Output of a DFT surrogate for possibly hypothetical materials (not first-principles results)

junction between NaSbO₃ and PbTiₓGe₁₋ₓO₃ (x = 0.75) on a (001) SrTiO₃ substrate by an ML model of a dielectric-dependent hybrid with spin–orbit coupling (remark: this method failed a lab check) -> VBO (NaSbO₃ − PbTi₀.₇₅Ge₀.₂₅O₃) -1.94 eV